Approximate values: calculated results with some random noise added.

Approximate HSE metastable transition level below conduction band (-1/-2) for a magnesium–vacancy defect pair (Mg(Sc)–V(Sc)) in cubic scandium(III) oxide: 3.46 eV.
Turning to a silicon–tellurium defect pair (Si(Al)–Te(As)) in AlAs (aluminium arsenide), the approximate HSE metastable transition level below conduction band (+1/0) amounts to 0.5 eV.
We consider a carbon–fluorine defect pair (C(O)–F(i)) in monoclinic zirconium oxide (remark: C_O–F_i(+2) can rearrange into a lower defect; C_O–F_i can rearrange into a lower defect), for which the approximate HSE metastable transition level below conduction band (+2/+1) is 1.8 eV.
Modelling P on Si's site next to a vacancy of Zr in ZrSiO4 (I41/amd) (remark: P_Si–v_Zr can rearrange into a lower defect) with approximate HSE, one finds that the metastable transition level below conduction band (0/-1) is about 4.8 eV.
For a fluorine–vacancy defect pair (F(O)–V(O)) in ferroelectric orthorhombic hafnium dioxide, the metastable transition level below conduction band (-2/-3) expected from approximate HSE is about 0.18 eV.
Within approximate HSE, the metastable transition level below conduction band (-1/-2) for a silicon–nitrogen defect pair (Si(Al)–N(i)) in AlN (aluminium nitride) (remark: the host may rearrange around Si_Al–N_i(-2)) comes to about 1.5 eV.
Density functional theory with approximate HSE puts the metastable transition level below conduction band (+5/+4) for a carbon–titanium defect pair (C(O)–Ti(Ga)) in monoclinic gallia (remark: the host may rearrange around C_O–Ti_Ga(+5); C_O–Ti_Ga(+5) may not be converged) at about 2.3 eV.
We report the approximate HSE metastable transition level below conduction band (+7/+6) for a carbon–carbon defect pair (C(Al)–C(O)) in alpha-aluminium oxide (remark: the host may rearrange around C_Al–C_O(+7); C_Al–C_O(+7) may not be converged; a level of C_Al–C_O may be missing) as 4.9 eV.
Density functional theory with approximate HSE puts the metastable transition level below conduction band (+1/0) for Si on Zr's site next to Ta on Zr's site in monoclinic ZrO2 (P21/c) at about -0.17 eV.
For an aluminum–aluminum defect pair (Al(Hf)–Al(Hf)) in monoclinic hafnium dioxide, the approximate HSE metastable transition level below conduction band (+1/0) is 5.6 eV.
The predicted metastable transition level below conduction band (-1/-2) for a calcium–lutetium defect pair (Ca(Hf)–Lu(Hf)) in monoclinic hafnium dioxide (P21/c) (remark: the host may rearrange around Ca_Hf–Lu_Hf(-1)), using approximate HSE, is about 4.0 eV.
For a beryllium–sulfur defect pair (Be(Ga)–S(O)) in beta-gallia (C2/m), the metastable transition level below conduction band (+1/0) at the approximate HSE level of theory is about 2.43 eV.
For a sulfur–vacancy defect pair (S(P)–V(P)) in GaP (gallium monophosphide) (remark: the host may rearrange around S_P–v_P(0); S_P–v_P can rearrange into a lower defect), the metastable transition level below conduction band (+1/0) at the approximate HSE level of theory is about 1.48 eV.
Using approximate HSE, we find that the metastable transition level below conduction band (-3/-4) for a gallium–yttrium defect pair (Ga(Hf)–Y(Hf)) in ordered Hf0.5Zr0.5O2 (Pc, atomically ordered alloy) (remark: some electrons of Ga_Hf–Y_Hf(-4) may be the host's own; the host may rearrange around Ga_Hf–Y_Hf(-4)) is 0.19 eV.
At the approximate HSE level, the metastable transition level below conduction band (+4/+3) for a nitrogen–tin defect pair (N(O)–Sn(Hf)) in monoclinic hafnium dioxide (P21/c) is about 4.5 eV.
Next is an oxygen–tin defect pair (O(N)–Sn(Ga)) in GaN (gallium mononitride), where approximate HSE puts the metastable transition level below conduction band (+1/0) at 0.8 eV.
Question: For a calcium–hafnium defect pair (Ca(Zr)–Hf(Zr)) in monoclinic zirconium oxide, what is the metastable transition level below conduction band (-1/-2) in approximate HSE? Answer: about 4.09 eV.
The value we adopt for the approximate HSE metastable transition level below conduction band (0/-1) of a beryllium–hydrogen defect pair (Be(B)–H(i)) in hexagonal boron nitride is about 0.3 eV.
